The numbers that follow are not calculations or measurements: all are machine-learned estimates of what the specified method would give. Some random noise has been added.

In the case of the Re-on-Ge substitution directly beside a single Y atom replacing Ge in SiGe, ordered as zinc blende (the real alloy is random), the binding energy (energy released when two neutral defects form a neutral pair) from ML-predicted HSE06 is 1.17 eV.
Entry for the first-neighbour pair formed by the Mn_Si substitutional defect and the Al_Si substitutional defect in SiGe, ordered as zinc blende (the real alloy is random): ML-predicted HSE06 binding energy (separated minus paired, all defects neutral) = 0.4 eV.
The neutral-pair binding energy (positive when the pair is more stable than its separate neutral parts) for Pd at a site normally held by Ge next to Co on the Ge sublattice in Ge (Fd-3m), according to ML-predicted HSE06, is about 0.5 eV.
Our ML-predicted HSE06 estimate of the interstitial detachment energy (cost of moving the added interstitial far from the cluster, all species neutral) for Si (Fd-3m) containing interstitial Al attached to a vacant site bordered by three Sn in substitutional positions is 3.21 eV.
Based on ML-predicted HSE06, the attachment energy (one extra neutral interstitial joining a neutral cluster, positive if bound) for an extra O atom between lattice sites attached to a vacancy with two Ga on neighbouring lattice sites in germanium is estimated at about 2.5 eV.
The defect-defect binding energy that ML-predicted HSE06 assigns to the nearest-neighbour configuration of a single Ca atom replacing Ge and substitutional Ca on the Ge site in Ge (Fd-3m) (remark: all defects neutral) is 2.5 eV.
